RbLiAgBrCl2 (R3) was studied in ML-r2SCAN+rVV10, where its valence-band hole effective mass equals 2.93 mₑ. Li2LuSc2Ag3SeS6 (C2/m) was studied in ML-DFT-r2SCAN, where its valence-band hole effective mass equals 0.66 mₑ. triclinic B$_2$Cl$_2$Ge$_{14}$H$_{18}$O$_2$ (P-1, no. 2) was studied in ML-r2SCAN+rVV10, where its valence-band hole effective mass equals 1.59 mₑ. Ba2VRh3O8 (Cm) was studied in ML-DFT-r2SCAN, where its valence-band hole effective mass equals 5.2 mₑ. Within ML-DFT-r2SCAN, hexagonal H$_9$Rb$_2$Tc (P-62m, no. 189) is found to have a valence-band hole effective mass of 13.0 mₑ. Within ML-DFT-r2SCAN, monoclinic Ca$_3$Cu$_2$Ge$_4$O$_{14}$ (C2/c, no. 15) is found to have a valence-band hole effective mass of 8.5 mₑ. Within ML-DFT-r2SCAN, cubic Au$_3$Ba$_3$Sb$_4$ (I-43d, no. 220) is found to have a valence-band hole effective mass of 1.56 mₑ. monoclinic Cu$_2$HgO$_4$ (P2$_1$/c, no. 14) was studied in ML-DFT-r2SCAN, where its valence-band hole effective mass equals 3.15 mₑ. C12H36AlCl3O6S6 (R-3) was studied in ML-r2SCAN+rVV10, where its valence-band hole effective mass equals 25.6 mₑ. Within ML-r2SCAN+U, monoclinic MgO$_{14}$P$_4$Sr$_3$ (P2$_1$/c, no. 14) is found to have a valence-band hole effective mass of 15.6 mₑ. Within ML-DFT-r2SCAN, monoclinic Ir$_3$O$_{18}$ScSr$_3$Zr$_2$ (P2$_1$/m, no. 11) is found to have a valence-band hole effective mass of 6.5 mₑ. Within ML-DFT-r2SCAN, CaSnSiO5 (C2/c) is found to have a valence-band hole effective mass of 3.17 mₑ.